Surrogate-model predictions

Au(001)/MgB-ended MgB2(10−14) by ML-r2SCAN+rVV10 (remark: this method has passed no lab check, and failed one on pairs that react) → work of separation 2.6 J/m^2
I4/mmm NbGa3(001) on Pm-3m Ba3SnO(100) by ML-r2SCAN+rVV10 → work of separation 1.7 J/m^2
tetragonal Ba2ZrO4(001)/rock-salt LiH(100) by ML-r2SCAN+rVV10 → work of separation 0.7 J/m^2
β-WP2(021)/hexagonal Zr5Si3(10-11) by ML-r2SCAN+rVV10 → work of separation 3.4 J/m^2
orthorhombic Nb3B4(101)/CsCl-type TmTl(110) by ML-r2SCAN+rVV10 → work of separation 3 J/m^2
rhombohedral PtTe(0001)/tetragonal SnO2(100) by ML-r2SCAN+rVV10 (remark: this method failed a lab check: work of separation) → work of separation 0.4 J/m^2
tetragonal WB(001)/cubic Mg3NF3(100) by ML-r2SCAN+rVV10 (remark: this method failed a lab check: work of separation) → work of separation 1.1 J/m^2
Fm-3m Au(100) on R-3 ZnTiO3(10-14) by ML-r2SCAN+rVV10 (remark: this method failed a lab check: work of separation) → work of separation 0.7 J/m^2